Machine-learning estimates, not calculations

With ML-predicted r2SCAN+rVV10, we obtain for P63/mcm Nb5N6(0001) on P6/mmm LaCu2(10-11) an ideal work of separation of 1.83 J m⁻².

With ML-predicted r2SCAN+rVV10, we obtain for Pnma BaI2(001) on I41/a SrAu2O4(110) an ideal work of separation of 1.02 J m⁻².

Calculations on rhombohedral RbLaS2 (0001)/t-HfO2 (101) with ML-predicted r2SCAN+rVV10 yield an ideal work of separation of 0.21 J m⁻².

With ML-predicted r2SCAN+rVV10, we obtain for Pm-3m LaPd3(110) on Fm-3m Al(100) an ideal work of separation of 3.73 J m⁻².

With ML-predicted r2SCAN+rVV10, we obtain for TiAl (101) on thortveitite-type Y2Si2O7 (111) (remark: this method failed a lab check: a work of adhesion's change between two substrates) an ideal work of separation of 1.29 J m⁻².

Calculations on tetragonal MoO2 (101)/tetragonal TiSb2 (112) with ML-predicted r2SCAN+rVV10 yield an ideal work of separation of 2.13 J m⁻².

With ML-predicted r2SCAN+rVV10, we obtain for cubic K2SiF6 (110)/hexagonal MoS2 (0001) an ideal work of separation of 0.22 J m⁻².

Calculations on orthorhombic PdSi (011)/trigonal SiO2 (10-10) with ML-predicted r2SCAN+rVV10 (remark: this method failed a lab check: work of separation) yield an ideal work of separation of 2.54 J m⁻².

Calculations on Pn-3m SiC2N4(110) on P42/mnm MnF2(100) with ML-predicted r2SCAN+rVV10 yield an ideal work of separation of 0.47 J m⁻².

With ML-predicted r2SCAN+rVV10, we obtain for Fd-3m Bi2Ir2O7(110) on F-43m InP(110) (remark: this method failed a lab check: work of separation) an ideal work of separation of 1.67 J m⁻².

Calculations on Fm-3m Ir(100) on P63/mmc Co(10-10) with ML-predicted r2SCAN+rVV10 yield an ideal work of separation of 4.81 J m⁻².

With ML-predicted r2SCAN+rVV10, we obtain for tetragonal Y2BiO2 (103)/tetragonal ZrAl3 (101) an ideal work of separation of 1.97 J m⁻².

Calculations on Os (0001) on Sr-terminated cubic perovskite-type SrMoO3 (001) with ML-predicted r2SCAN+rVV10 (remark: this method has passed no lab check, and failed one on pairs that react) yield an ideal work of separation of 1.44 J m⁻².

With ML-predicted r2SCAN+rVV10, we obtain for P63/mmc Co(10-10) on Cmcm ZrGe2(001) an ideal work of separation of 3.29 J m⁻².

With ML-predicted r2SCAN+rVV10, we obtain for C2/m CuAl(001) on P4/nmm AgLaOS(102) (remark: this method failed a lab check: work of separation) an ideal work of separation of 1.79 J m⁻².

With ML-predicted r2SCAN+rVV10, we obtain for tetragonal Mo2B (211)/cubic YH2 (110) an ideal work of separation of 2.33 J m⁻².

Calculations on hexagonal Tb (10-10)/CsCl-type VTc (100) with ML-predicted r2SCAN+rVV10 yield an ideal work of separation of 4.09 J m⁻².

Calculations on orthorhombic Mo2C (010)/hexagonal Tc (10-10) with ML-predicted r2SCAN+rVV10 yield an ideal work of separation of 4.99 J m⁻².

Calculations on rhombohedral Ge4As2Te7 (0001)/tetragonal SrCu2O2 (100) with ML-predicted r2SCAN+rVV10 yield an ideal work of separation of 0.68 J m⁻².

Calculations on hexagonal NiSb (0001)/hexagonal WC (11-20) with ML-predicted r2SCAN+rVV10 yield an ideal work of separation of 4.29 J m⁻².

Calculations on orthorhombic V6Si5 (010)/cubic RbF (100) with ML-predicted r2SCAN+rVV10 (remark: this method failed a lab check: work of separation) yield an ideal work of separation of 0.73 J m⁻².

Calculations on P6/mmm NdGa2(0001) on R-3m RbNdO2(10-14) with ML-predicted r2SCAN+rVV10 (remark: this method failed a lab check: work of separation) yield an ideal work of separation of 1.01 J m⁻².

Calculations on hexagonal MoN (10-10)/half-Heusler NbFeSb (110) with ML-predicted r2SCAN+rVV10 (remark: this method failed a lab check: work of separation) yield an ideal work of separation of 2.97 J m⁻².

Calculations on cubic CoGa (110)/face-centered cubic Au (111) with ML-predicted r2SCAN+rVV10 yield an ideal work of separation of 2.6 J m⁻².

With ML-predicted r2SCAN+rVV10, we obtain for orthorhombic Cu2ZnSiS4 (010)/rhombohedral Bi2Se3 (0001) an ideal work of separation of 0.27 J m⁻².

With ML-predicted r2SCAN+rVV10, we obtain for face-centered cubic Ac (111)/orthorhombic Cu3Sn (100) an ideal work of separation of 2.21 J m⁻².

With ML-predicted r2SCAN+rVV10, we obtain for P4/mmm CoPt(001) on R-3m BaTiF6(01-12) (remark: this method failed a lab check: work of separation) an ideal work of separation of 0.5 J m⁻².

Calculations on cubic Co2MnSi (110)/orthorhombic Nb5B6 (010) with ML-predicted r2SCAN+rVV10 yield an ideal work of separation of 4.39 J m⁻².

With ML-predicted r2SCAN+rVV10, we obtain for polar orthorhombic ZrO2 (210)/orthorhombic FeP2 (001) an ideal work of separation of 1.61 J m⁻².

With ML-predicted r2SCAN+rVV10, we obtain for P63/mmc MoTe2(0001) on Cmce LaOS(201) an ideal work of separation of 0.34 J m⁻².

Calculations on hexagonal Zr5Si3 (10-10)/tetragonal Cr5B3 (001) with ML-predicted r2SCAN+rVV10 yield an ideal work of separation of 5 J m⁻².

Calculations on hexagonal NbB2 (10-11)/hexagonal FeSn (10-10) with ML-predicted r2SCAN+rVV10 yield an ideal work of separation of 2.27 J m⁻².